ML-r²SCAN+U predicts that Sr2Ca4Ag3O6F3 in P21 (remark: without LO-TO splitting) has a highest Γ-point phonon frequency of 555 1/cm.

ML-r²SCAN gives CaTi$_6$Al$_4$Sn$_3$Pt in P$\bar{4}$m2 a shear modulus μ of 57 GPa.

ML-r²SCAN+rVV10 predicts that MgSc$_2$O$_4$ in Fd$\bar{3}$m has a predicted band-gap energy of 4.53 eV.

ML-r²SCAN+rVV10 gives the interface between Pb(111) and RuB$_2$(210) (remark: this method failed a lab check) a reversible work per unit area to separate the interface into two free surfaces of 1.65 J m⁻².

ML-r²SCAN gives K$_2$NpTaO$_6$(0001) in P$\bar{3}$1c (from the bulk band edges) an ionization potential (IP) of 3.01 eV.

an ML model of a dielectric-dependent hybrid with spin–orbit coupling predicts that a BaTiO$_3$/YInO$_3$ heterostructure, pseudomorphic on GdScO$_3$(001) (remark: this method failed a lab check) has a conduction band offset of the second layer with respect to the first layer of 1.51 eV.

ML-r²SCAN with HSE06 band edges gives an O-site vacancy (VO) in Mg$_2$Ta$_2$O$_7$ in C2/m (remark: further charges may be stable) an acceptor ionization energy (0/1−) of 5.08 eV.

ML-r²SCAN+rVV10 gives RbTl$_8$Br(11$\bar{2}$6) in R3m a surface energy of 0.39 J m⁻².